Predictions of a model fitted to DFT for possibly hypothetical materials

When SrZrIrO5 [P212121] is calculated with ML-DFT-r2SCAN, the effective hole mass is 5 m_e.

We ran ML-DFT-r2SCAN on Mg6CdCaO8 [P4/mmm, No. 123] and found that its static dielectric constant is 15.

We ran ML-r2SCAN+rVV10 on Ba5CaTe6 [C2/m] and found that its effective hole mass is 0.7 m_e.

When BaCuS2Ge [I4mm, No. 107] is calculated with ML-DFT-r2SCAN, the bulk resistivity at room temperature is 49 μΩ-cm.

When the (1 1 1) facet of Mg26Mn9SnTe36 [P-4m2, No. 115] is calculated with ML-DFT-r2SCAN, the surface energy per unit area is 0.4 J/m2.

When CuGe3 [P63/mmc, No. 194] is calculated with ML-DFT-r2SCAN, the ΔH_f is 0.2 eV/atom.

When the (0 0 1) facet of ReGa2 [Fddd, No. 70] is calculated with ML-DFT-r2SCAN, the electron work function is 4.5 eV.

We ran ML-DFT-r2SCAN on ZrCr2 in contact with SiGe(100) and found that its interfacial energy is -0.2 J/m2.